(11$\bar{2}$2) Gd1 O3 Y2 surface (space group P$\bar{3}$m1) | an ML model of the study of adsorption in HSE06+D4 (starting from r2SCAN's structures) | adsorption energy of OH by HSE06+D4: -2.53 eV
(001) As3 Bi2 Hf4 Mg6 Ta15 surface (space group I4/mcm) | ML-RPBE | adsorption energy of N by RPBE: -0.28 eV
(01$\bar{1}$2) C2 Mo1 Ti1 surface (space group R$\bar{3}$m) | ML-RPBE | adsorption energy of H by RPBE: -0.07 eV
(10$\bar{1}$0) Sc$_{2}$CH$_{2}$ surface (space group P$\bar{3}$m1) | ML-BEEF-vdW, on RPBE's structures | adsorption energy of OH by BEEF-vdW: -1.49 eV